Learned estimates of DFT results for possibly hypothetical materials:

crystal, method, shortest interatomic distance across the interface [Å]
NaF(100)/AlGaN2(100) [wurtzite (11-20)] stack, ML-r2SCAN+rVV10, 1.87
RbSmS2(0001)/BAsO4(100) stack, ML-r2SCAN+rVV10, 2.86
cubic LaAlO3(100)/WSe2(0001) stack, ML-r2SCAN+rVV10, 2.97
Ga(100)/hexagonal BN(0001) stack, ML-r2SCAN+rVV10, 3.45
ZrC(100)/Ca3SnO(110) stack, ML-r2SCAN+rVV10, 2.47
Zr2Ni(110)/YbIn(111) stack, ML-r2SCAN+rVV10, 2.79
FePt(100)/Y3Al5O12(110) stack, ML-r2SCAN+rVV10, 1.91
AuSn(0001)/B4C(010) stack, ML-r2SCAN+rVV10, 2.15